Machine-learning estimates, not calculations

Task: estimate the ML-predicted r2SCAN+rVV10 result for α-Ti₃AlC₂(0001) on orthorhombic ZrSi(111).
Answer: work of separation 3.66 J m⁻²

Task: estimate the ML-predicted r2SCAN+rVV10 result for hexagonal Be(0001) on rhombohedral CdCl₂(0001) (remark: this method failed a lab check: work of separation).
Answer: work of separation 0.14 J m⁻²

Q: What does ML-predicted r2SCAN+rVV10 give for hexagonal Ni₃N(10-11) on cubic PbTiO₃(100) (remark: this method failed a lab check: work of separation)?
A: The work of separation is 2.34 J m⁻².

Q: What does ML-predicted r2SCAN+rVV10 give for cubic CoAl(100) on tetragonal V₃B₂(201)?
A: The work of separation is 5.79 J m⁻².